Surrogate-model predictions

Mo2GaC (0001) on Ir4Si5 (100); estimated r²SCAN+rVV10; work of separation 3.97 J/m²
Ibam SiSe2(010) on Fddd Sc2Te3(001); estimated r²SCAN+rVV10; work of separation 0.23 J/m²
iridium (111)/Si-terminated trivanadium silicide (111) stack; estimated r²SCAN+rVV10 (remark: this method has passed no lab check, and failed one on pairs that react); work of separation 5.02 J/m²
copper (111) on platinum manganese (101); estimated r²SCAN+rVV10; work of separation 3.24 J/m²
lead (100) on CoPt (101); estimated r²SCAN+rVV10; work of separation 2.11 J/m²
thallium (0001) on potassium bismuthide (0001); estimated r²SCAN+rVV10 (remark: this method failed a lab check: work of separation); work of separation 0.5 J/m²
Cmcm LaRh(001) on P-3m1 Ba5Nb4O15(0001); estimated r²SCAN+rVV10 (remark: this method failed a lab check: work of separation); work of separation 1.22 J/m²
bismuth oxychloride (001) on zinc gallate (110); estimated r²SCAN+rVV10; work of separation 0.33 J/m²
YAg (111) on molybdenum disilicide (110); estimated r²SCAN+rVV10; work of separation 2.48 J/m²
dimolybdenum carbide (010) on aluminum (110); estimated r²SCAN+rVV10; work of separation 3.96 J/m²
R-3m RbLaSe2(10-14) on I213 Hg3S2Cl2(100); estimated r²SCAN+rVV10; work of separation 0.84 J/m²
iridium oxide (101) on zirconium silicon sulfide (001); estimated r²SCAN+rVV10; work of separation 1.18 J/m²
aluminum arsenate (01-12) on cadmium metaarsenate (10-10); estimated r²SCAN+rVV10; work of separation 1.16 J/m²
Im-3m Mo(100) on F-43m CdSe(100); estimated r²SCAN+rVV10 (remark: this method failed a lab check: work of separation); work of separation 2.39 J/m²
Nb5Se4 (110) on germanium (100); estimated r²SCAN+rVV10 (remark: this method failed a lab check: work of separation); work of separation 1.03 J/m²
nickel monoaluminide (110)/TiAl-terminated Ti3AlC (111) stack; estimated r²SCAN+rVV10 (remark: this method has passed no lab check, and failed one on pairs that react); work of separation 3.65 J/m²